A fitted model's guesses for known or invented materials (not simulated directly):

We ran ML-r2SCAN meta-GGA on Sr4Au3Bi (I4/mmm) and found that its ε2 at 1.5 eV excluding the intraband (Drude) term is 16.1. We ran ML-r2SCAN meta-GGA on tetragonal Pt₂AgB₂ (I4/mmm) and found that its ε2 at 1.5 eV excluding the intraband (Drude) term is 11.5.